# Approximate values from a learned model for possibly hypothetical materials

When B-ended aluminium diboride-type TiB$_{2}$(0001) covered by Cu(111) is calculated with ML-r2SCAN+rVV10 (remark: this method failed a lab check), the reversible work per unit area to separate the interface into two free surfaces is 4.05 J m⁻².

We ran ML-r2SCAN+rVV10 on Pb(111) on VB(101) (CrB structure) (remark: this method failed a lab check) and found that its reversible work per unit area to separate the interface into two free surfaces is 1.82 J m⁻².

We ran ML-r2SCAN+rVV10 on Zr-ended 211 MAX-type Zr$_{2}$SnC(0001) covered by Pd(001) (remark: this method failed a lab check) and found that its reversible work per unit area to separate the interface into two free surfaces is 5.51 J m⁻².

When Pb(111) on GeO2(110) (rutile structure) is calculated with ML-r2SCAN+rVV10 (remark: this method failed a lab check), the reversible work per unit area to separate the interface into two free surfaces is 0.82 J m⁻².

When Pt(111) on MoN-ended MoN(11−20) (δ-MoN structure) is calculated with ML-r2SCAN+rVV10 (remark: this method failed a lab check), the reversible work per unit area to separate the interface into two free surfaces is 3.78 J m⁻².

We ran ML-r2SCAN+rVV10 on CrB-type VB(111) covered by Rh(111) (remark: this method failed a lab check) and found that its reversible work per unit area to separate the interface into two free surfaces is 5.27 J m⁻².

When anti-rutile-type Ti$_{2}$N(101) covered by Sb(0001) is calculated with ML-r2SCAN+rVV10 (remark: this method failed a lab check), the reversible work per unit area to separate the interface into two free surfaces is 1.94 J m⁻².

When Re(0001) on Y2O3(110) (bixbyite structure) is calculated with ML-r2SCAN+rVV10 (remark: this method failed a lab check), the reversible work per unit area to separate the interface into two free surfaces is 1.46 J m⁻².

We ran ML-r2SCAN+rVV10 on Mo-ended CuAl2-type Mo$_{2}$B(001) covered by Zn(0001) (remark: this method failed a lab check) and found that its reversible work per unit area to separate the interface into two free surfaces is 3.33 J m⁻².

We ran ML-r2SCAN+rVV10 on β-NaFeO2-type LiGaO$_{2}$(010) covered by Rh(001) (remark: this method failed a lab check) and found that its reversible work per unit area to separate the interface into two free surfaces is 1.79 J m⁻².

We ran ML-r2SCAN+rVV10 on anti-CdI2-type Ta$_{2}$C(01$\bar{1}$1) covered by Ir(001) (remark: this method failed a lab check) and found that its reversible work per unit area to separate the interface into two free surfaces is 5.43 J m⁻².

When ζ-Fe2N-type V$_{2}$C(110) covered by Al(111) is calculated with ML-r2SCAN+rVV10 (remark: this method failed a lab check), the reversible work per unit area to separate the interface into two free surfaces is 3.64 J m⁻².

We ran ML-r2SCAN+rVV10 on orthorhombic perovskite-type LaInO$_{3}$(100) covered by Rh(111) (remark: this method failed a lab check) and found that its reversible work per unit area to separate the interface into two free surfaces is 1.85 J m⁻².

We ran ML-r2SCAN+rVV10 on zircon-type YVO$_{4}$(100) covered by Na(110) (remark: this method failed a lab check) and found that its reversible work per unit area to separate the interface into two free surfaces is 0.76 J m⁻².

We ran ML-r2SCAN+rVV10 on MnP-type IrSi(011) covered by Pb(001) (remark: this method failed a lab check) and found that its reversible work per unit area to separate the interface into two free surfaces is 1.49 J m⁻².

When scheelite-type PbWO$_{4}$(101) covered by Li(110) is calculated with ML-r2SCAN+rVV10 (remark: this method failed a lab check), the reversible work per unit area to separate the interface into two free surfaces is 1.20 J m⁻².